Provenance: each value below was estimated by a machine-learned model emulating the named method, and none was calculated or measured. Some random noise has been added.

At the surrogate HSE06 level, the stepwise interstitial binding energy for the Ti_i defect attached to a complex of one vacancy and one Bi on adjoining lattice sites in silicon (remark: all defects neutral) is 2.5 eV.
In this work, the interstitial binding energy (relative to the existing neutral cluster and a distant neutral interstitial, positive if bound) for a single Zn interstitial attached to the Ge3V complex in Si (Fd-3m) at the surrogate HSE06 level is about 5.02 eV.
Surrogate HSE06 | the Li-on-Si substitution next to a single Ta atom replacing Ge in SiGe (F-43m) | neutral binding energy (referenced to the two isolated neutral defects, positive if pairing is favoured) | 2.7 eV
For reference, the surrogate HSE06 incremental binding energy (separate cluster and interstitial minus the combined complex, all neutral) for the Nb_i defect trapped by a vacancy decorated with four Sn on adjacent substitutional sites in Ge is 2.5 eV.
